Formula	Space group	Method	Remark	Result
SrCuZn2F8	P-1	ML-r²SCAN	-	shear wave velocity 2.2 km s⁻¹
triclinic C14H11PrN2O11	P-1, No. 2	ML-r2SCAN+rVV10 shifted to the HSE06 gap	-	ideal solar conversion efficiency of a 0.5 micron thick PV cell without phonon-assisted absorption 0 %
trigonal ordered BeTe0.5Se0.5	P3m1, No. 156	ML-r2SCAN+rVV10 and r2SCAN	-	absolute value of the hydrostatic piezoelectric modulus dh 0.7 pC/N
hexagonal Y3Zr4Rh6B8	P6/mmm, No. 191	ML-r²SCAN	-	zero-point energy 53 meV per atom
monoclinic Lu6Ru4O17	P2/c, No. 13	ML-HSE06	-	predicted minimum direct band gap with spin-orbit coupling 1.5 eV
I41/a BaWO4(001) on Fd-3m CoCr2O4(100)	-	ML-r2SCAN+rVV10 with HSE06 band edges	-	conduction band offset ΔEc (positive if lower in CoCr2O4) 0.4 eV
orthorhombic Na2P3	Fmmm, No. 69	ML-r²SCAN	-	r2SCAN Eg w/o SOC 0.6 eV
trigonal Ca3Co8Ge3Pt4	P3m1, No. 156	ML-r²SCAN	-	transport spin polarization Pt 53 %
monoclinic SrCaU2O8	P2/m, No. 10	ML-r²SCAN	-	volume per atom 14 Å³ per atom
orthorhombic CuMg2NiO4	Imma, No. 74	ML-r2SCAN+U	-	maximum on-site magnetic moment 1.7 Bohr magnetons
Ba2CuRh3In4	P-4m2	ML-r²SCAN	-	lowest plasmon energy 11 eV
tetragonal Cu4Sb	I4/m, No. 87	ML-r²SCAN	probably metallic, and in good metals electrons carry most of the heat	minimum lattice contribution to the thermal conductivity 0.75 W/mK
cubic Au7Ge	Fm-3m, No. 225	ML-r²SCAN	-	shear wave velocity 0.97 km s⁻¹
monoclinic Mn5Pd6Cu	P2/m, No. 10	ML-r²SCAN	-	largest local spin moment inside an integration sphere 4.1 Bohr magnetons
tetragonal CuCd2GaSe4(101) surface	I-42m, No. 121	ML-r²SCAN	-	predicted Eg,surf 0.6 eV
rhombohedral BiMg2AlO6	R3, No. 146	ML-r²SCAN	-	ΔE to next CB 4.3 eV